Surrogate-model predictions for materials that may not exist

[ML-r²SCAN] Ba2Ta6O15(SeO3)2 [#12]: electron density of states mass = 2.32 m_e
[ML-r2SCAN+rVV10] C24H26As4 [#2]: electron density of states mass = 3.6 m_e
[ML-r²SCAN] Ca2SmVO6 [Fm-3m]: electron density of states mass = 2.7 m_e
[ML-r2SCAN+U] SrP4O12 [#4]: electron density of states mass = 8.3 m_e
[ML-r²SCAN] LaY2Bi6At3O12 [#123]: electron density of states mass = 0.242 m_e
[ML-r2SCAN+rVV10] LiTb6MgBr13 [#107]: electron density of states mass = 2.8 m_e
[ML-r²SCAN] SrCaGeSe4 [P21/m]: electron density of states mass = 0.81 m_e
[ML-r2SCAN+rVV10] K4Y3ScSe8 [#166]: electron density of states mass = 1.21 m_e